Machine-learning estimates, not calculations

Crystal  Theory  Remark  Work of separation [J/m2]
Al(111) in contact with monazite-structured LaPO4(001)  ML-estimated r2SCAN+rVV10  this method failed a lab check: a work of adhesion's change between two substrates  0.7
P42/nmc ZrO2(101) on P-3m1 CaCd2P2(0001)  ML-estimated r2SCAN+rVV10  -  0.7
film of Cu(100) (Fm-3m) on W2C(010) (Pbcn)  ML-estimated r2SCAN+rVV10  -  3.8
film of NaYS2(0001) (R-3m) on K2PdCl6(111) (Fm-3m)  ML-estimated r2SCAN+rVV10  -  0.5